Pt$_4$CuZn (space group P4/mmm) by ML-r²SCAN => ΔE$_f$ -0.3 eV per atom